Machine-learning estimates, not calculations

fcc Co(111) on top of GaP(110)
functional: ML-predicted r2SCAN+rVV10
remark: this method failed a lab check: work of separation
work of separation W_sep: 2.51 J/m2